Estimates for ideal, clean interfaces

With estimated r2SCAN+rVV10, we obtain for Pm-3m AuZn(110) on I-4 Ni3P(101) an ideal work of separation (W_sep) of 2.73 J/m².
Calculations on the cubic ZrRu(110)/tetragonal SrGa4(103) interface with estimated r2SCAN+rVV10 yield an ideal work of separation (W_sep) of 2.67 J/m².
With estimated r2SCAN+rVV10, we obtain for the L12 NbRh3(100)/rhombohedral strontium cyanamide (11-20) interface (remark: this method failed a lab check: work of separation) an ideal work of separation (W_sep) of 1.17 J/m².
With estimated r2SCAN+rVV10, we obtain for the tetragonal niobium phosphide (101)/cubic yttrium monoselenide (100) interface an ideal work of separation (W_sep) of 2.43 J/m².
Calculations on the tetragonal thulium oxyiodide (001)/orthorhombic Ba2PdF6(100) interface with estimated r2SCAN+rVV10 yield an ideal work of separation (W_sep) of 0.17 J/m².
Calculations on the cubic iron rhodium (100)/tetragonal xenon difluoride (101) interface with estimated r2SCAN+rVV10 (remark: this method failed a lab check: work of separation) yield an ideal work of separation (W_sep) of 6.81 J/m².
With estimated r2SCAN+rVV10, we obtain for the cubic calcium fluoride (110)/perovskite gadolinium orthogallate (100) interface an ideal work of separation (W_sep) of 1.62 J/m².
With estimated r2SCAN+rVV10, we obtain for AgMg(110) on Ta-ended Ta2AlC(0001) (211 MAX structure) (remark: this method has passed no lab check, and failed one on pairs that react) a separation work of 3.22 J/m².
Calculations on the orthorhombic scandium monosilicide (010)/face-centered cubic silver(100) interface with estimated r2SCAN+rVV10 yield an ideal work of separation (W_sep) of 1.87 J/m².
Calculations on the CsCl-type LiTl(110)/antifluorite dirhodium phosphide (111) interface with estimated r2SCAN+rVV10 yield an ideal work of separation (W_sep) of 2.05 J/m².
With estimated r2SCAN+rVV10, we obtain for the hexagonal LaCu2(0001)/AuCu3-type TmIn3(111) interface an ideal work of separation (W_sep) of 2.24 J/m².
With estimated r2SCAN+rVV10, we obtain for the β-W(111)/cubic Mo3Ga(111) interface an ideal work of separation (W_sep) of 6.7 J/m².
With estimated r2SCAN+rVV10, we obtain for the cubic rubidium hexachloroplatinate (100)/tetragonal zinc tin arsenide (110) interface an ideal work of separation (W_sep) of 0.2 J/m².
Calculations on the tetragonal zirconium monosulfide (001)/cubic gallium arsenide (100) interface with estimated r2SCAN+rVV10 (remark: this method failed a lab check: work of separation) yield an ideal work of separation (W_sep) of 0.41 J/m².
Calculations on the fcc copper(100)/tetragonal CuAu(101) interface with estimated r2SCAN+rVV10 yield an ideal work of separation (W_sep) of 3.21 J/m².
Calculations on the orthorhombic platinum silicide (100)/orthorhombic barium germanate (001) interface with estimated r2SCAN+rVV10 (remark: this method failed a lab check: work of separation) yield an ideal work of separation (W_sep) of 1.01 J/m².
Calculations on the cubic iron(100)/orthorhombic Pd3B(010) interface with estimated r2SCAN+rVV10 yield an ideal work of separation (W_sep) of 3.28 J/m².
Calculations on the trigonal SrMg2As2(0001)/hexagonal molybdenum diselenide (0001) interface with estimated r2SCAN+rVV10 yield an ideal work of separation (W_sep) of 0.44 J/m².
With estimated r2SCAN+rVV10, we obtain for Pm-3m HoRh(111) on P63/mmc Re(0001) an ideal work of separation (W_sep) of 3.89 J/m².
With estimated r2SCAN+rVV10, we obtain for Pbcn W2C(010) on Cmc21 Ge2ON2(010) (remark: this method failed a lab check: work of separation) an ideal work of separation (W_sep) of 3.63 J/m².
Calculations on the orthorhombic nickel monosilicide (001)/orthorhombic germanium difluoride (100) interface with estimated r2SCAN+rVV10 (remark: this method failed a lab check: work of separation) yield an ideal work of separation (W_sep) of 1.12 J/m².
With estimated r2SCAN+rVV10, we obtain for Fm-3m Pb(110) on P42/mnm MoO2(001) an ideal work of separation (W_sep) of 0.95 J/m².
Calculations on the tetragonal diiron boride (101)/tetragonal Cu2HgGeS4(110) interface with estimated r2SCAN+rVV10 (remark: this method failed a lab check: work of separation) yield an ideal work of separation (W_sep) of 1.7 J/m².
Calculations on the cubic YIr2(100)/orthorhombic GeAsSe(001) interface with estimated r2SCAN+rVV10 (remark: this method failed a lab check: work of separation) yield an ideal work of separation (W_sep) of 2.07 J/m².
With estimated r2SCAN+rVV10, we obtain for Be(0001) on Si3N4(0001) (α-silicon nitride structure) (remark: this method failed its lab check) a separation work of 2.07 J/m².
With estimated r2SCAN+rVV10, we obtain for the hexagonal LaCu2(10-11)/orthorhombic hafnium monosilicide (210) interface an ideal work of separation (W_sep) of 2.31 J/m².
Calculations on the CsCl-type NdCd(110)/rock-salt potassium hydride (110) interface with estimated r2SCAN+rVV10 (remark: this method failed a lab check: work of separation) yield an ideal work of separation (W_sep) of 1.1 J/m².
Calculations on the orthorhombic Cs2P3(100)/cubic bismuth orthosilicate (110) interface with estimated r2SCAN+rVV10 yield an ideal work of separation (W_sep) of 0.73 J/m².
Calculations on I4/mcm Mo2B(001) on Fm-3m TaN(100) with estimated r2SCAN+rVV10 yield an ideal work of separation (W_sep) of 3.76 J/m².
With estimated r2SCAN+rVV10, we obtain for the monoclinic Co2Al9(101)/fcc gold(100) interface an ideal work of separation (W_sep) of 2.94 J/m².
Calculations on the rhombohedral bismuth(01-12)/rhombohedral yttrium oxyfluoride (0001) interface with estimated r2SCAN+rVV10 (remark: this method failed a lab check: work of separation) yield an ideal work of separation (W_sep) of 0.21 J/m².
Calculations on the bcc vanadium(100)/cubic YbHg(110) interface with estimated r2SCAN+rVV10 yield an ideal work of separation (W_sep) of 2.48 J/m².